Estimates, from a fitted model

# ML-estimated characteristic Debye temperature [K]; ML-estimated volume per atom [Å³ per atom]
DyCr2Pb = 241 20
La3O0.05Zr0.95Sb5 = 232 28
Eu3Bi4Ga3 = 169 30
Pr4W4O11 = 406 13.0
AlGa9Co15RePd = 393 12.3
Nb4Al5 (I4/m) = 476 16.6
SmAsPt3 = 211 18.1
Ru5Si0.49B2.51 = 469 11.1
Cs2Te3 = 122 45
Dy5AgPb3 = 182 27
GeSrS3 = 270 25
SmPtSi3 = 369 17.6
Sc2Rh5PSi2 = 402 14.4
Ag0.0182Ir0.8918Se2 = 237 19.5
InPdO = 254 14.9
Li2Nd1.5Sm0.5Ge3 = 324 20
ZnPtBi2 = 154 23
AgVOPO4 = 403 11.8
Li0.54Na0.06CoO2 = 473 9.2
Ba3ZrSb5 = 197 34
HoMgGe = 327 22
V0.8Nb0.2 = 328 14.7
AgPt4Zr (F-43m) = 267 16.3
NdAl5Rh = 453 18.4